Within ML-r2SCANh, CaCN2 (calcium carbodiimide) in I4/mcm is found to have a static dielectric constant ε0 of 11.4.
SmMnO(AsO4) in P-1 was studied in ML-r2SCAN+U and HSE06, where its static dielectric constant ε0 equals 11.0.
Within ML-r2SCAN0, BiMoO4 in P-1 is found to have a static dielectric constant ε0 of 38.2.
Within ML-r2SCAN and HSE06, Na2ReF7 in C2/c is found to have a static dielectric constant ε0 of 5.67.
Na2AgTiCl6 in Cmm2 was studied in ML-r2SCAN meta-GGA, where its static dielectric constant ε0 equals 8.3.
Within ML-r2SCAN+U, with HSE06's ε∞, Rb2PbNb2O7 in Imm2 is found to have a static dielectric constant ε0 of 47.5.
ZnO2 (zinc dioxide) in P-1 was studied in ML-r2SCAN meta-GGA, where its static dielectric constant ε0 equals 9.0.
La2HfO5 in P63/mmc was studied in ML-r2SCAN0, where its static dielectric constant ε0 equals 16.1.
C14H11ClO2 in P-1 was studied in ML-r2SCAN meta-GGA, where its static dielectric constant ε0 equals 3.97.
Sc2(ZrO3)3 in P2221 was studied in ML-r2SCAN meta-GGA, where its static dielectric constant ε0 equals 31.2.
Within ML-r2SCANh, K2W2O7 (dipotassium ditungstate) in P21/c is found to have a static dielectric constant ε0 of 16.1.
Within ML-r2SCAN meta-GGA, TlPd2O3 in R-3m is found to have a static dielectric constant ε0 of 15.2.
Within ML-r2SCAN meta-GGA, Ga2Mo3O12 (gallium(III) molybdate) in Pbcn is found to have a static dielectric constant ε0 of 7.2.
Within ML-HSE06 hybrid DFT, Mg3In3NbSi2O14 in P321 is found to have a static dielectric constant ε0 of 15.1.
CaLaAsSe in R3m was studied in ML-r2SCAN and r2SCAN+rVV10, where its static dielectric constant ε0 equals 18.7.
Within ML-r2SCAN+rVV10, BaAg2SnSe4 in I222 is found to have a static dielectric constant ε0 of 12.8.
Zn2V2O7 (zinc pyrovanadate) in C2/c was studied in ML-PBEsol+U, where its static dielectric constant ε0 equals 9.9.
Ba2YAg5S6 in C2/m was studied in ML-r2SCAN meta-GGA, where its static dielectric constant ε0 equals 15.5.
Within ML-r2SCAN meta-GGA, Mg2BN2Cl in C2/c is found to have a static dielectric constant ε0 of 8.4.
BaSn2O3 in Pnna was studied in ML-r2SCAN and PBEsol+U, where its static dielectric constant ε0 equals 13.6.
Within ML-HSEsol, Cd4Ga4Ag4Te9S3 in Cm is found to have a static dielectric constant ε0 of 10.8.
Zr5P7W7O31 in Cmmm was studied in ML-PBEsol+U, where its static dielectric constant ε0 equals 10.8.
Within ML-r2SCAN meta-GGA, Mg4PtTi2O10 in P21/c is found to have a static dielectric constant ε0 of 19.5.
Within ML-r2SCAN+U and HSE06, Ni2GaO2(AsO3) in Pbam is found to have a static dielectric constant ε0 of 9.2.